Surrogate-model predictions

potassium hydride (100) grown on BaAu2P4(001); estimated r2SCAN+rVV10; work of separation 0.7 J/m²